In0.875Ga0.125As/GaAs0.6875Sb0.3125 heterojunction, strained to InP (110)
functional: ML-HSE06+SOC
remark: this method failed a lab check
band offset CBM(GaAs0.6875Sb0.3125) − CBM(In0.875Ga0.125As): 0.31 eV

In0.375Ga0.625N/Al0.5625Ga0.4375N heterojunction, strained to GaN (0001)
functional: ML-HSE06+SOC
remark: this method failed a lab check
band offset CBM(Al0.5625Ga0.4375N) − CBM(In0.375Ga0.625N): 1.59 eV

Ge/Si0.5Ge0.5 on Ge0.9Sn0.1(001)
functional: ML-HSE06+SOC
remark: this method failed a lab check
band offset CBM(Si0.5Ge0.5) − CBM(Ge): -0.30 eV

In0.5Ga0.5Sb/GaAs heterojunction, strained to In0.5Ga0.5Sb (001)
functional: ML-HSE06+SOC
remark: this method failed a lab check
band offset CBM(GaAs) − CBM(In0.5Ga0.5Sb): -0.66 eV

Cd0.8125Mg0.1875Te/Zn0.125Cd0.875Te heterojunction, strained to Hg0.0625Cd0.9375Te (001)
functional: ML-HSE06+SOC
remark: this method failed a lab check
band offset CBM(Zn0.125Cd0.875Te) − CBM(Cd0.8125Mg0.1875Te): -0.14 eV

InAs/In0.75Al0.25As0.9375Sb0.0625 heterojunction, strained to AlSb (001)
functional: ML-HSE06+SOC
remark: this method failed a lab check
band offset CBM(In0.75Al0.25As0.9375Sb0.0625) − CBM(InAs): 0.30 eV

Si/Si0.71875Ge0.28125 on Si0.875Ge0.125(001)
functional: ML-HSE06+SOC
remark: this method failed a lab check
band offset CBM(Si0.71875Ge0.28125) − CBM(Si): 0.17 eV

AlAs0.0625P0.6875Sb0.25/Ge heterojunction, strained to ZnS (001)
functional: ML-HSE06+SOC
remark: this method failed a lab check
band offset CBM(Ge) − CBM(AlAs0.0625P0.6875Sb0.25): 0.44 eV